Approximate values from a learned model for materials that may not exist.

ML-r2SCAN gives B/Y site exchange in orthorhombic Y4BC2 [Cmcm] (charge: 0) a defect formation energy E_form of a closely spaced antisite pair of 5.67 eV.
ML-r²SCAN+rVV10 predicts that amorphous Te62Nb30Fe8 oxide (remark: a learned potential made the glass) has an elastic modulus of 55 GPa.
ML-HSE06 predicts that the (01-12) face of rhombohedral LuTa6Cl18 [R-3] (from the bulk band edges) has a VBM depth below vacuum of 5.48 eV.
ML-r2SCAN predicts that the (211) face of tetragonal La28Fe3CuNi8 [P-4] has a specific surface energy of 0.79 J/m².